Estimates, from a fitted model

For each compound: ML-estimated formation enthalpy [eV/atom]; ML-estimated volume per atom [Å³/atom]; ML-estimated Debye temperature θ_D [kelvin]; ML-estimated bulk modulus [GPa]
SeAs2O7 = -1.20 13.05 364 49.4
Ta2Se5 = -0.78 22.8 187 42.9
Rb2MoCl6 = -1.69 27.5 162 14.8
FeS2O4 = -1.33 13.99 355 38.7
CsCu2Br5 = -0.91 30.3 118 12.0
NiSb3 = -0.17 23.1 239 88
Ca3MoO6 = -2.94 12.91 505 123
VBAl = -0.52 10.97 794 178
La2Bi = -0.88 33.5 181 51
Ce5AlNdIr4Pt = -0.87 22.8 180 96
HfSn4Pt = -0.48 21.8 239 103
LaCS3 (#185) = -1.28 21.4 270 47.3
Gd2Fe7NiRh4 = -0.27 15.11 320 144
ZrSb3 = -0.53 25.0 265 79
KTcTe4 = -0.41 33.5 133 18.8
AuRh2 = 0.12 14.86 307 219
YIr3 = -0.56 17.31 197 207
Ge2Pd = -0.34 16.96 257 118
NaLaO2 (sodium lanthanum oxide) (#166) = -2.96 16.02 379 77
Mg3Ti2 = 0.00 20.2 402 60
RbCdI3 = -1.13 39.9 115 14.9
Co0.26Ir0.74Br2 = -0.48 25.6 138 23.9
Li2SeO3 = -1.77 11.80 389 40.1
InH3 (indigane) = 0.33 14.14 230 16.4